Learned estimates of DFT results for materials that may not exist (not calculations).

Formula; Space group; Theory; E_f [eV per atom]
Al3 Cu4; R3̄; ML-r2SCAN; -0.2